Compound, Theory, Mass density (ρ) [g/cm^3]
amorphous Si88Ti12 oxynitride with 36% N, an ML model of a learned potential, 2.69
glassy Mg0.52Si0.38Sr0.1ON0.25, an ML model of a learned potential, 3.04
glassy Si0.75Ti0.2La0.05O1.27N0.47, an ML model of a learned potential, 2.95
glassy Se84Si9Sb7, an ML model of a learned potential, 4.05
amorphous Ge30As16Se54, an ML model of a learned potential, 4.32
glassy Y0.51Si0.49O1.27N0.32, an ML model of a learned potential, 4.07
amorphous Al47As37La16 oxynitride with 25% N, an ML model of a learned potential, 4.20
glassy Se47Ga34Te10Si9, an ML model of a learned potential, 4.36